A neutral O vacancy defect (v_O) in KNdGeO4 [Pbcn] (O-rich) was studied in ML-hybrid DFT (HSE06), where its defect formation energy equals 3.82 eV. A neutral Sb vacancy defect (v_Sb) in CoSbTe [P21/c] (Sb-rich) was studied in ML-r²SCAN+rVV10, where its defect formation energy equals 2.44 eV. A neutral O vacancy defect (v_O) in K3Ti8O8N4 [P-3m1] (O-rich) was studied in ML-DFT (r2SCAN), where its defect formation energy equals 5.90 eV. Within ML-DFT (r2SCAN), a neutral Co vacancy in CaPtCo2 [Cmcm] (Co-rich) is found to have a defect formation energy of 0.82 eV. A neutral C vacancy defect (v_C) in In4C6Te5 [P-3m1] (C-rich) was studied in ML-DFT (r2SCAN), where its defect formation energy equals 3.94 eV. A neutral O vacancy defect (v_O) in In4Hf3O12 [P1] (O-rich) was studied in ML-DFT (r2SCAN), where its defect formation energy equals 4.23 eV. A neutral Ni vacancy defect (v_Ni) in TaNi [Cmmm] (Ni-rich) was studied in ML-DFT (r2SCAN), where its defect formation energy equals 2.29 eV. A neutral B vacancy defect (v_B) in Ba2Pd6BP [R-3m] (B-rich) was studied in ML-DFT (r2SCAN), where its defect formation energy equals 0.82 eV. A neutral S vacancy defect (v_S) in Ag2HgSiSe3S [Cm] (S-rich) was studied in ML-r²SCAN+rVV10, where its defect formation energy equals 1.83 eV. Within ML-DFT (r2SCAN), a neutral Y vacancy defect (v_Y) in Y6BiO12 [R-3] (Y-rich) is found to have a defect formation energy of 12.46 eV. A neutral P vacancy defect (v_P) in SrSn(PO4)2 [C2/c] (P-rich) was studied in ML-DFT (r2SCAN), where its defect formation energy equals 12.50 eV. A neutral Ga vacancy defect (v_Ga) in LiBa2GaS4 [P21/m] (Ga-rich) was studied in ML-DFT (r2SCAN), where its defect formation energy equals 4.60 eV. A neutral O vacancy defect (v_O) in CdGa2O4 (cadmium gallium oxide) [I-4] (O-rich) was studied in ML-r²SCAN+rVV10, where its defect formation energy equals 4.14 eV. A neutral Se vacancy defect (v_Se) in BiCu3Se6 [Cmmm] (Se-rich) was studied in ML-DFT (r2SCAN), where its defect formation energy equals 0.55 eV. Within ML-DFT (r2SCAN), a neutral O vacancy defect (v_O) in PInO4 [I-4] (O-rich) is found to have a defect formation energy of 3.86 eV. A neutral Te vacancy defect (v_Te) in Sb2TeSe2 [R-3m] (Te-rich) was studied in ML-DFT (r2SCAN), where its defect formation energy equals 1.54 eV. A neutral P vacancy defect (v_P) in ZnSiP2 (zinc silicon diphosphide) [I-42d] (P-rich) was studied in ML-DFT (r2SCAN), where its defect formation energy equals 3.37 eV. A neutral Pd vacancy in Ca3Pd [Pnma] (Pd-rich) was studied in ML-DFT (r2SCAN), where its defect formation energy equals 1.82 eV. A neutral Ag vacancy defect (v_Ag) in Ti4Zn3Ni2Ag4 [P21] (Ag-rich) was studied in ML-DFT (r2SCAN), where its defect formation energy equals 0.87 eV. Within ML-DFT (r2SCAN), a neutral O vacancy defect (v_O) in K4Na3Os2PtO10 [P21] (O-rich) is found to have a defect formation energy of 2.96 eV. A neutral Sb vacancy defect (v_Sb) in SbRuB [Pmma] (Sb-rich) was studied in ML-DFT (r2SCAN), where its defect formation energy equals 1.89 eV. A neutral Ag vacancy defect (v_Ag) in Na2AgP [Cmcm] (Ag-rich) was studied in ML-DFT (r2SCAN), where its defect formation energy equals 1.45 eV. Within ML-DFT (r2SCAN), a neutral Ge vacancy defect (v_Ge) in Zn2GeO3 [C2/c] (Ge-rich) is found to have a defect formation energy of 2.76 eV. Within ML-DFT (r2SCAN), a neutral Al vacancy in SrSc3Al5Cu3Ni [R-3m] (Al-rich) is found to have a defect formation energy of 2.16 eV. Within ML-DFT (r2SCAN), a neutral O vacancy in LiCuO [I41/acd] (O-rich) is found to have a defect formation energy of 4.44 eV. A neutral N vacancy defect (Va_N) in ordered V2Ga0.5Al0.5N [P-6m2] (N-rich) was studied in ML-DFT (r2SCAN), where its defect formation energy equals 3.09 eV. Within ML-r²SCAN+U, a neutral O vacancy defect (v_O) in Fe3NiO(PO4)2 [P21/c] (O-rich) is found to have a defect formation energy of 4.69 eV. A neutral vanadium vacancy defect (Va_V) in BiVTeO6 [P21212] (V-rich) was studied in ML-DFT (r2SCAN), where its defect formation energy equals 11.01 eV. A neutral Se vacancy defect (v_Se) in Sc4PTeSe2 [P2/m] (Se-rich) was studied in ML-r²SCAN+rVV10, where its defect formation energy equals 4.44 eV. A neutral Nb vacancy in Nb2O5 [C2/c] (Nb-rich) was studied in ML-DFT (r2SCAN), where its defect formation energy equals 13.79 eV. A neutral Sb vacancy defect (v_Sb) in Ni2TaSb [P63/mmc] (Sb-rich) was studied in ML-DFT (r2SCAN), where its defect formation energy equals 2.24 eV. Within ML-DFT (r2SCAN), a neutral Te vacancy defect (v_Te) in RbBaSr3MgSbTe4 [P4/nmm] (Te-rich) is found to have a defect formation energy of 4.42 eV.